Surrogate-model predictions

Q: What does surrogate HSE06 give for a Ga atom at an interstitial site next to a K atom at an interstitial site in wurtzite GaN (P63mc)?
A: The binding energy of the +2 complex is -0.15 eV.

Q: What does ML-HSE06 give for the nearest-neighbour pair of an interstitial N atom and Se on the O sublattice in wurtzite BeO (P63mc)?
A: The pair binding energy (Se_O(0) + N_i(0) → Se_O–N_i(0)) is 0.47 eV.

Q: What does surrogate HSE06 give for a nearest-neighbor pair of Li in place of one Zn atom and a B atom occupying a Zn site in zincite (ZnO)?
A: The binding energy of the 0 complex is 0.63 eV.

Q: What does ML-estimated HSE06 give for the Be_Ga-Cu_Ga complex in monoclinic Ga2O3?
A: The binding energy with the Fermi level at the host's own trapped hole's level is 0.4 eV.

Task: estimate the ML-HSE06 result for a C_i interstitial beside a S_P substitution in zinc-blende InP.
Answer: neutral complex dissociation energy 0.79 eV

Q: What does estimated HSE06 give for a nearest-neighbor pair of a Li atom at an interstitial site and Te at a Ge site in germanium?
A: The binding energy (positive if they attract) (Te_Ge(+2) + Li_i(+1) → Te_Ge–Li_i(+3)) is -0.56 eV.

Q: What does ML-estimated HSE06 give for B replacing a Ga atom paired with the O vacancy in InGaZnO4 (P2/m) (an ordered alloy)?
A: The charge-conserving binding energy for B_Ga(0) + v_O(0) → B_Ga–v_O(0) is 0.08 eV.

Task: estimate the surrogate HSE06 result for Ag on Ga's site next to C on As's site in zinc-blende GaAs.
Answer: charge-conserving binding energy for Ag_Ga(0) + C_As(-1) + h⁺ → Ag_Ga–C_As(0) 0.02 eV

Task: estimate the estimated HSE06 result for B occupying one Hf site as a nearest neighbour of the Lu_Hf substitutional defect in HfO2 (Pca21).
Answer: binding energy (positive if they attract) (B_Hf(+1) + Lu_Hf(0) → B_Hf–Lu_Hf(+1)) 1.22 eV

Task: estimate the ML-HSE06 result for the Cl_i defect adjacent to Lu occupying one B site in bulk hexagonal BN.
Answer: binding energy when E_F lies at mid-gap 1.28 eV

Q: What does ML-estimated HSE06 give for As occupying one C site as a nearest neighbour of Cl occupying one Si site in 4H-SiC (P63mc)?
A: The binding energy evaluated at the valence band's top is -1.27 eV.

Q: What does surrogate HSE06 give for a nearest-neighbor pair of a P_O substitution and a Li atom occupying a Sn site in rutile SnO2?
A: The binding energy, neutral complex from neutral partners is 6.05 eV.